Estimates for ideal, clean interfaces

ML-predicted r2SCAN+rVV10 predicts that LiCl(100) covered by ThP(100) (remark: this method failed a lab check: work of separation) has a work of interfacial separation of 0.46 J/m^2.
ML-predicted r2SCAN+rVV10 gives Cu2ZnSnS4(100) covered by NaN3(01-12) a work of interfacial separation of 0.21 J/m^2.
ML-predicted r2SCAN+rVV10 gives CsICl2(01-12) covered by PrPt2(111) (remark: this method failed a lab check: work of separation) a work of interfacial separation of 2.09 J/m^2.
ML-predicted r2SCAN+rVV10 predicts that YZn(110) covered by TiN(100) has a work of interfacial separation of 2.01 J/m^2.
ML-predicted r2SCAN+rVV10 gives Os(0001)/PtSi(111) (remark: this method has passed no lab check, and failed one on pairs that react) a work of separation (WoS) of 3.75 J/m^2.
ML-predicted r2SCAN+rVV10 predicts that c-BN(111)A covered by Zr2InN(0001) (remark: this method failed a lab check: work of separation) has a work of interfacial separation of 4.05 J/m^2.
ML-predicted r2SCAN+rVV10 gives I4/mmm NbPd3(001) on P4/mmm TiAl(101) a work of interfacial separation of 4.31 J/m^2.
ML-predicted r2SCAN+rVV10 predicts that ZnTe(100) covered by RbN3(001) has a work of interfacial separation of 0.9 J/m^2.
ML-predicted r2SCAN+rVV10 predicts that SrZn2P2(0001) covered by YSi(111) (remark: this method failed a lab check: work of separation) has a work of interfacial separation of 1.48 J/m^2.
ML-predicted r2SCAN+rVV10 predicts that SrZnO2(001) covered by MoN(11-20) (remark: this method failed a lab check: work of separation) has a work of interfacial separation of 2.04 J/m^2.
ML-predicted r2SCAN+rVV10 gives Sr(0001) covered by MoP2(021) a work of interfacial separation of 1.95 J/m^2.
ML-predicted r2SCAN+rVV10 gives ScPt(110) covered by Mo3Si(100) a work of interfacial separation of 3.41 J/m^2.
ML-predicted r2SCAN+rVV10 gives TiTc(111) covered by TaNi2(001) a work of interfacial separation of 4.75 J/m^2.
ML-predicted r2SCAN+rVV10 predicts that TiW(100) [bcc (100)] covered by Tc(10-10) has a work of interfacial separation of 4.86 J/m^2.
ML-predicted r2SCAN+rVV10 predicts that SnO2(100) covered by Ni(111) (remark: this method failed a lab check: work of separation) has a work of interfacial separation of 1.84 J/m^2.
ML-predicted r2SCAN+rVV10 gives Al(001)/PtSi(111) (remark: this method has passed no lab check, and failed one on pairs that react) a work of separation (WoS) of 2.57 J/m^2.
ML-predicted r2SCAN+rVV10 predicts that SrHfO3(010) covered by Ba2MgWO6(100) has a work of interfacial separation of 2.87 J/m^2.
ML-predicted r2SCAN+rVV10 gives Cs2S(101) covered by Cr3C(010) (remark: this method failed a lab check: work of separation) a work of interfacial separation of 1 J/m^2.
ML-predicted r2SCAN+rVV10 gives P-3m1 MgI2(01-11) on F-43m GaAs(100) a work of interfacial separation of 0.37 J/m^2.
ML-predicted r2SCAN+rVV10 gives LaCd(100) covered by YSb(100) a work of interfacial separation of 1.4 J/m^2.
ML-predicted r2SCAN+rVV10 predicts that Mo3Te4(01-12) covered by Pd7Se4(010) has a work of interfacial separation of 1.11 J/m^2.
ML-predicted r2SCAN+rVV10 gives Pd3Te2(010) covered by LaPt2(111) a work of interfacial separation of 2.63 J/m^2.
ML-predicted r2SCAN+rVV10 predicts that cubic CsPbBr3(100) covered by TaN(11-20) [P-62m] (remark: this method failed a lab check: work of separation) has a work of interfacial separation of 0.48 J/m^2.
ML-predicted r2SCAN+rVV10 predicts that monoclinic MoO2(010) covered by La10Si8O3(10-10) has a work of interfacial separation of 1.82 J/m^2.